Crystal & Symmetry & System & Method & Remark & Result \\
\hline
In3O6Y & P21/m & - & ML-HSE & - & estimated band gap 3.17 eV \\
LiMgPt & F-43m & (210) surface & ML-RPBE & - & energy of carbon adsorption with the revised Perdew–Burke–Ernzerhof (RPBE) functional 3.20 eV \\
AgInMo2O8 (silver indium molybdate) & P2/c & V_O^0 defect, O-rich chemical potentials & ML-r²SCAN & - & energy of formation 3.76 eV \\
monolayer GeSe on PdBi2 & - & - & ML-r²SCAN+rVV10 with HSE06 band edges & this method failed a lab check & n-type Schottky barrier height 0.73 eV \\